These calculated values have been blurred a little, so none is exact

We ran approximate HSE06 on the Sr_Hf substitutional defect directly beside one Ta atom in place of a host Hf atom in polar orthorhombic HfO2 in Pca21 (remark: Sr_Hf–Ta_Hf(-7) may not be converged; some electrons of Sr_Hf–Ta_Hf(-7) may be the host's own; some electrons of Ta_Hf(-5) may be the host's own; Ta_Hf(-5) may not be converged) and found that its binding energy for Sr_Hf(-2) + Ta_Hf(-5) → Sr_Hf–Ta_Hf(-7) is -1.15 eV. We ran approximate HSE06 on the Li_Zn-V_O complex in crystalline InGaZnO4, with Ga and Zn ordered in rows and found that its energy gain upon Li_Zn(-1) + v_O(+2) → Li_Zn–v_O(+1) is 0.9 eV.